Properties predicted by machine learning for materials that may not exist:

ML-r2SCAN+U+rVV10 run on RbMnVBr₆ in C2, #5 finished: electron effective mass = 7.6 m_e
ML-r2SCAN run on NaCuAsO₄ in I4̄, #82 finished: electron effective mass = 16.3 m_e
ML-r2SCAN+rVV10 run on TlH₂₃C₂₇Br₆O₈ in P2₁/c, #14 finished: electron effective mass = 5.0 m_e
ML-r2SCAN run on MgBePF in P4/nmm, #129 finished: electron effective mass = 0.37 m_e
ML-r2SCAN run on Lu2ZnS4 in Fd-3m finished: electron effective mass = 0.254 m_e
ML-r2SCAN run on Lu₇ScTa₈O₃₂ in C2, #5 finished: electron effective mass = 4.4 m_e
ML-r2SCAN+rVV10 run on RbK₄AuP₂ in P6₃/mmc, #194 finished: electron effective mass = 0.31 m_e
ML-r2SCAN run on K₃MnRh₃S₈ in R3̄m, #166 finished: electron effective mass = 0.80 m_e
ML-r2SCAN run on Li₂[B(OH)₄]Cl in P4/nmm, #129 finished: electron effective mass = 0.57 m_e
ML-r2SCAN+rVV10 run on ZrCd3GeTe6S6 in Pmn21 finished: electron effective mass = 0.55 m_e
ML-r2SCAN+rVV10 run on C₆H₁₆Cu₂Cl₄As₂O₆Sb₂ in P2₁/c, #14 finished: electron effective mass = 16.1 m_e
ML-r2SCAN+rVV10 run on Ge₇H₁₆P₂O₉ in P2₁2₁2, #18 finished: electron effective mass = 1.48 m_e